Task: estimate the ML-r²SCAN result for Mg3Hf in contact with amorphous HfO2, interfacial oxygen 7 nm⁻² (remark: a learned potential made the glass; this method failed a lab check).
Answer: EWF 3.33 eV

Q: What does ML-r²SCAN give for NiIr in contact with amorphous HfO2 (remark: a learned potential made the glass; this method failed a lab check)?
A: The EWF is 4.55 eV.

Q: What does ML-r²SCAN give for Sb3Al in contact with amorphous HfO2, interfacial oxygen 7 nm⁻² (remark: a learned potential made the glass; this method failed a lab check)?
A: The EWF is 4.32 eV.

Task: estimate the ML-r²SCAN result for crystalline MoTiN2 on amorphous Al2O3 with 2 O/nm² between them (remark: a learned potential made the glass; this method failed a lab check).
Answer: EWF 4.63 eV

Task: estimate the ML-r²SCAN result for PdV on amorphous Al2O3 (remark: a learned potential made the glass; this method failed a lab check).
Answer: EWF 4.39 eV

Q: What does ML-r²SCAN give for Ni3Si on amorphous HfSiO4 (remark: a learned potential made the glass; this method failed a lab check)?
A: The EWF is 4.52 eV.

Q: What does ML-r²SCAN give for crystalline Ti3Ir in contact with amorphous HfO2 (remark: a learned potential made the glass; this method failed a lab check)?
A: The EWF is 3.71 eV.

Task: estimate the ML-r²SCAN result for crystalline Ta3MoN4 in contact with amorphous ZrO2, interfacial oxygen 7 nm⁻² (remark: a learned potential made the glass; this method failed a lab check).
Answer: EWF 5.03 eV

Task: estimate the ML-r²SCAN result for PbSr in contact with amorphous ZrO2 (remark: a learned potential made the glass; this method failed a lab check).
Answer: EWF 3.54 eV

Task: estimate the ML-r²SCAN result for Cd3Ti on amorphous ZrO2 with 4.5 O/nm² between them (remark: a learned potential made the glass; this method failed a lab check).
Answer: EWF 3.98 eV

Q: What does ML-r²SCAN give for AgSn in contact with amorphous SiO2 (remark: a learned potential made the glass; this method failed a lab check)?
A: The EWF is 4.16 eV.

Q: What does ML-r²SCAN give for crystalline ScTiN2 in contact with amorphous ZrO2, interfacial oxygen 7 nm⁻² (remark: a learned potential made the glass; this method failed a lab check)?
A: The EWF is 3.57 eV.

Task: estimate the ML-r²SCAN result for largely disordered CdPt in contact with amorphous Al2O3, interfacial oxygen 4.5 nm⁻² (remark: a learned potential made the glass; this method failed a lab check).
Answer: EWF 5.63 eV

Q: What does ML-r²SCAN give for CdHf in contact with amorphous HfSiO4, interfacial oxygen 2 nm⁻² (remark: a learned potential made the glass; this method failed a lab check)?
A: The EWF is 3.99 eV.

Task: estimate the ML-r²SCAN result for CoPt in contact with amorphous HfO2 (remark: a learned potential made the glass; this method failed a lab check).
Answer: EWF 4.81 eV

Task: estimate the ML-r²SCAN result for crystalline Mo3TaC4 on amorphous Al2O3 (remark: a learned potential made the glass; this method failed a lab check).
Answer: EWF 4.13 eV

Q: What does ML-r²SCAN give for crystalline Sr3TiC4 in contact with amorphous HfO2, interfacial oxygen 4.5 nm⁻² (remark: a learned potential made the glass; this method failed a lab check)?
A: The EWF is 3.43 eV.

Task: estimate the ML-r²SCAN result for crystalline Pt3W in contact with amorphous ZrO2, interfacial oxygen 2 nm⁻² (remark: a learned potential made the glass; this method failed a lab check).
Answer: EWF 4.85 eV

Q: What does ML-r²SCAN give for AlV on amorphous HfO2 (remark: a learned potential made the glass; this method failed a lab check)?
A: The EWF is 3.55 eV.

Task: estimate the ML-r²SCAN result for Sn3Ni in contact with amorphous HfO2 (remark: a learned potential made the glass; this method failed a lab check).
Answer: EWF 4.32 eV

Task: estimate the ML-r²SCAN result for Zr3Ti on amorphous Al2O3 with 2 O/nm² between them (remark: a learned potential made the glass; this method failed a lab check).
Answer: EWF 3.66 eV

Q: What does ML-r²SCAN give for largely disordered NiPd on amorphous ZrO2 (remark: a learned potential made the glass; this method failed a lab check)?
A: The EWF is 4.67 eV.

Task: estimate the ML-r²SCAN result for Bi3Tl in contact with amorphous ZrO2 (remark: a learned potential made the glass; this method failed a lab check).
Answer: EWF 4.19 eV

Task: estimate the ML-r²SCAN result for crystalline Nb3Bi in contact with amorphous ZrO2 (remark: a learned potential made the glass; this method failed a lab check).
Answer: EWF 3.79 eV